Estimated by a model fitted to DFT

| compound | method | remark | result |
|---|---|---|---|
| titanium monoselenide (10$\bar{1}$0)/molybdenum monocarbide (11$\bar{2}$0) stack | ML-predicted r²SCAN+rVV10 | - | work of separation per unit area 2.39 J m-2 |
| lithium(110)/cubic perovskite-type SrVO$_{3}$(110) | ML-predicted r²SCAN+rVV10 | this method has passed no lab check, and failed one on pairs that react | interface separation energy 1.77 J m-2 |
| Cu$_{3}$Au(111)/lithium metasilicate-type lithium metasilicate (100) | ML-predicted r²SCAN+rVV10 | this method failed a lab check: a work of adhesion's change between two substrates | interface separation energy 0.56 J m-2 |
| Fm-3m Co(111) on P4/mmm FeNi(100) | ML-predicted r²SCAN+rVV10 | - | work of separation per unit area 4.63 J m-2 |
| silver(001)/Sr-terminated orthorhombic perovskite-type strontium zirconate (101) | ML-predicted r²SCAN+rVV10 | this method failed a lab check: a work of adhesion's change between two substrates | interface separation energy 0.74 J m-2 |
| CuAu(101)/sinoite-type disilicon dinitride oxide (010) | ML-predicted r²SCAN+rVV10 | this method failed its lab check | interface separation energy 1.4 J m-2 |
| sodium(111)/tetragonal molybdenum dioxide (001) stack | ML-predicted r²SCAN+rVV10 | - | work of separation per unit area 1.21 J m-2 |
| platinum(111)/terbium arsenide (100) stack | ML-predicted r²SCAN+rVV10 | - | work of separation per unit area 2.93 J m-2 |
| ThRh$_{3}$(111)/hexagonal niobium nitride (10$\bar{1}$1) stack | ML-predicted r²SCAN+rVV10 | - | work of separation per unit area 3.85 J m-2 |
| C2/m TaSb2(20-1) on P-3m1 MgI2(0001) | ML-predicted r²SCAN+rVV10 | this method failed a lab check: work of separation | work of separation per unit area 0.18 J m-2 |
| diiridium phosphide (110)/platinum(110) stack | ML-predicted r²SCAN+rVV10 | - | work of separation per unit area 4.42 J m-2 |
| P6/mmm TaB2(0001) on Pm-3m LiTl(111) | ML-predicted r²SCAN+rVV10 | - | work of separation per unit area 2.62 J m-2 |
| ScPd$_{3}$(110)/zinc silicon arsenide (101) stack | ML-predicted r²SCAN+rVV10 | this method failed a lab check: work of separation | work of separation per unit area 2.1 J m-2 |
| RbTmS$_{2}$(10$\bar{1}$4)/potassium telluride (110) stack | ML-predicted r²SCAN+rVV10 | - | work of separation per unit area 0.37 J m-2 |
| diyttrium carbide (10$\bar{1}$4)/scandium digermanide (001) stack | ML-predicted r²SCAN+rVV10 | - | work of separation per unit area 2.01 J m-2 |
| silicon ditelluride (10$\bar{1}$0)/RbLuSe$_{2}$(10$\bar{1}$4) stack | ML-predicted r²SCAN+rVV10 | this method failed a lab check: work of separation | work of separation per unit area 0.33 J m-2 |
| silver(001)/scheelite-type barium tungstate (001) | ML-predicted r²SCAN+rVV10 | this method failed a lab check: a work of adhesion's change between two substrates | interface separation energy 0.5 J m-2 |
| I4/mmm Ba2ZrS4(101) on R-3c Al2O3(11-23) | ML-predicted r²SCAN+rVV10 | - | work of separation per unit area 1.42 J m-2 |
| tantalum disilicide (0001)/Ni$_{3}$Ge(111) stack | ML-predicted r²SCAN+rVV10 | - | work of separation per unit area 4.88 J m-2 |
| Ni$_{2}$In$_{3}$(0001)/SrPd$_{2}$(111) stack | ML-predicted r²SCAN+rVV10 | - | work of separation per unit area 2.24 J m-2 |
| tantalum(110)/wolframite-type indium tantalate (010) | ML-predicted r²SCAN+rVV10 | this method failed a lab check: a work of adhesion's change between two substrates | interface separation energy 3 J m-2 |
| chromium(110)/titanium trisulfide (10$\bar{1}$) stack | ML-predicted r²SCAN+rVV10 | this method failed a lab check: work of separation | work of separation per unit area 3.35 J m-2 |
| magnesium indium sulfide (100)/Cu$_{3}$VS$_{4}$(100) stack | ML-predicted r²SCAN+rVV10 | - | work of separation per unit area 0.61 J m-2 |
| gold(100)/copper(II) sulfide (0001) stack | ML-predicted r²SCAN+rVV10 | - | work of separation per unit area 1.62 J m-2 |
| ditantalum boride (101)/YGe$_{3}$(010) stack | ML-predicted r²SCAN+rVV10 | - | work of separation per unit area 4.01 J m-2 |
| tantalum nitride (11$\bar{2}$0) [P$\bar{6}$2m]/iron carbide (110) stack | ML-predicted r²SCAN+rVV10 | - | work of separation per unit area 2.91 J m-2 |
| chromium aluminum carbide (0001)/tetragonal germanium dioxide (100) stack | ML-predicted r²SCAN+rVV10 | this method failed a lab check: work of separation | work of separation per unit area 3.17 J m-2 |
| MnIr(112)/praseodymium oxyselenide (0001) stack | ML-predicted r²SCAN+rVV10 | this method failed a lab check: work of separation | work of separation per unit area 1.72 J m-2 |
| Pm-3m TaIr3(110) on I41/amd Sn(100) | ML-predicted r²SCAN+rVV10 | - | work of separation per unit area 3.74 J m-2 |
| Fd-3m ScNi2(100) on Fm-3m Ag(111) | ML-predicted r²SCAN+rVV10 | - | work of separation per unit area 2.68 J m-2 |
| hafnium(0001)/lanthanum rhodate (100) stack | ML-predicted r²SCAN+rVV10 | this method failed a lab check: work of separation | work of separation per unit area 6.43 J m-2 |
| I4/mcm Hf2Si(101) on Fm-3m Ir(100) | ML-predicted r²SCAN+rVV10 | - | work of separation per unit area 5.44 J m-2 |